Machine-learning estimates, not calculations

Q: What does estimated HSE give for the (Cuᵢ + Fᵢ) complex in alpha-quartz silica?
A: The binding energy (positive if they attract) (Cu_i(+1) + F_i(-1) → Cu_i–F_i(0)) is 1.45 eV.

Q: What does estimated HSE give for the (Mg_Zr + Oᵢ) complex in HZO (HfZrO₄) (Pc, no. 7) (compositionally ordered alloy)?
A: The binding energy (positive if they attract) (Mg_Zr(-1) + O_i(+2) → Mg_Zr–O_i(+1)) is 1.66 eV.